| Crystal | Symmetry | Method | Remark | Result |
|---|---|---|---|---|
| Li₃CuP₃ (100) | C2/m, monoclinic | ML-DFT-r2SCAN | - | work function 3.60 eV |
| Mo₂C(110) covered by Ga(010) | - | ML-r²SCAN+rVV10 | this method failed a lab check | work of interfacial separation per unit area 3.20 J m⁻² |
| NaMg₄B₃N₆ | Im-3m, cubic | ML-DFT-r2SCAN | - | shear modulus G 39.2 GPa |
| Ti₂CrSi₆ (011) | Pmmm, orthorhombic | ML-DFT-r2SCAN | - | work function 4.60 eV |
| ZnNi3O6 | C2/m | ML-r²SCAN+U | - | effective mass of electrons 1.36 m₀ |
| Rb₄ZnCO₃F₄ | Cm, monoclinic | ML-DFT-r2SCAN | without LO-TO splitting | maximum zone-center phonon frequency (no LO-TO splitting) 1569 cm^-1 |
| Li₃PO₄(110) covered by Nb(110) | - | ML-r²SCAN+rVV10 | this method failed a lab check | work of interfacial separation per unit area 0.67 J m⁻² |
| TaSi₂(11−21) covered by Ru(0001) | - | ML-r²SCAN+rVV10 | this method failed a lab check | work of interfacial separation per unit area 4.90 J m⁻² |
| Zr₂AlRh | P2₁/m, monoclinic | ML-DFT-r2SCAN | - | shear modulus G 45.0 GPa |
| SrIr₂Ga₂ | Fddd, orthorhombic | ML-DFT-r2SCAN | - | estimated bandgap energy 0.00 eV |
| Ag₂ZnPtS₄ | P1, triclinic | ML-r²SCAN+rVV10 | - | shear modulus G 18.2 GPa |
| glassy Ga₀.₂₉Si₀.₀₉Sb₀.₃₂Te₀.₂₅Se₀.₀₅ | - | ML-r²SCAN+D3 | a learned potential made the glass | estimated band gap (tail states excluded) 1.23 eV |